Surrogate-model predictions

surrogate HSE06 gives the rhenium–aluminum complex (Re_Ti–Al_Ti) in rutile (titanium dioxide) a binding energy (energy cost of separating the pair) for Al_Ti^{×} + Re_Ti^{•••} → (Al_Ti–Re_Ti)^{•••} of 0.13 eV. surrogate HSE06 gives the vacancy–niobium complex (V_Mo–Nb_Mo) in molybdenite (molybdenum disulfide) (P6_3/mmc, #194) a binding energy (energy cost of separating the pair) for Nb_Mo′ + V_Mo^{×} → (Nb_Mo–V_Mo)′ of 0.21 eV. ML-HSE06 predicts that the tantalum–beryllium complex (Ta_B–Be_B) in hexagonal boron nitride has a binding energy (energy cost of separating the pair) for Be_B′ + Ta_B^{••} → (Be_B–Ta_B)^{•} of 2.13 eV. surrogate HSE06 predicts that the yttrium–hafnium complex (Y_In–Hf_In) in indium phosphide (InP) has a binding energy (energy cost of separating the pair) for neutral pair from neutral constituents of 0.02 eV. estimated HSE06 gives an interstitial vanadium atom complexed with tantalum incorporated on the aluminum sublattice in aluminum arsenide (AlAs) a binding energy (energy cost of separating the pair) for neutral pair from neutral constituents of 0.72 eV. ML-HSE06 gives the phosphorus–sodium complex (P_N–Na_Ga) in gallium nitride (GaN) a binding energy (energy cost of separating the pair) for Na_Ga′′ + P_N^{×} → (Na_Ga–P_N)′′ of -0.22 eV. ML-HSE06 predicts that the vacancy–beryllium complex (V_Ge–Be_Ge) in germanium (Ge) has a binding energy (energy cost of separating the pair) for Be_Ge′′ + V_Ge^{×} + 2 h⁺ → (Be_Ge–V_Ge)^{×} of 0.85 eV. ML-HSE06 gives the tungsten–tungsten complex (W_Hf–W_Hf) in monoclinic hafnium oxide (P2_1/c, #14) a binding energy (energy cost of separating the pair) for Fermi level in the middle of the gap of 0.09 eV.